Estimated by a model fitted to DFT

zinc-blende GaAs in F-43m, Fe substituting for Ga and the C-on-As substitution on neighbouring sites
functional: surrogate HSE06
binding energy with the Fermi level at the conduction band's bottom: -0.43 eV

diamond-cubic Ge in Fd-3m, Sb on the Ge site paired with a Fe_i interstitial
functional: ML-predicted HSE06
energy released by the reaction Sb_Ge(+1) + Fe_i(+1) → Sb_Ge–Fe_i(+2): -0.28 eV